amorphous Si64Al28Sc8 oxynitride with 24% N / ML-DFT (r2SCAN) (remark: a learned potential made the glass) / predicted energy gap including band tails: 3.32 eV
platinum (Pm-3n), dilute Ni solute / ML-DFT (r2SCAN) / solution enthalpy referenced to the pure solute element: -0.33 eV
a-Na2O–SiO2–Al2O3 (36.4 mol% Na2O, 45 mol% SiO2, 18.6 mol% Al2O3) / ML-DFT (r2SCAN) (remark: a learned potential made the glass) / low-frequency dielectric constant: 6.47
a-Ga2O3–ZnO–TeO2 (37.9 mol% Ga2O3, 55.2 mol% ZnO, 6.9 mol% TeO2) / ML-r²SCAN+rVV10 (remark: a learned potential made the glass) / density ρ: 5.31 g cm⁻³
intermetallic WMnPt2 (P4/mmm) / ML-DFT (r2SCAN) / formation energy per atom: -0.42 eV atom⁻¹
Zr9Ta4BC12 (Pmmm) / ML-DFT (r2SCAN) / bulk modulus B0: 257 GPa
F-43m BeSe(110) on P-3m1 Pd3P2S8(0001) / ML-r²SCAN+rVV10 with HSE06 band edges / valence band offset Ev(BeSe) − Ev(Pd3P2S8): 0.95 eV
La6C3SeS2 (C2/m), (100) surface / ML-DFT (r2SCAN) / specific surface energy: 0.55 J m⁻²
intermetallic Zr2NbBi (P4/mmm) / ML-DFT (r2SCAN) / G-modulus: 47.5 GPa
indium gold tin selenide In3AuSnSe7 (P6_3) / ML-r²SCAN+rVV10 / formation energy per atom: -0.52 eV atom⁻¹
magnesium mercury strontium telluride Mg2HgSrTe4 (I-42m) / ML-DFT (r2SCAN) / ε_elec from r2SCAN: 6.50
GdInO3 (Pnma), at 300 K / ML-DFT (r2SCAN) / κL (isotopically pure): 2.40 W/m-K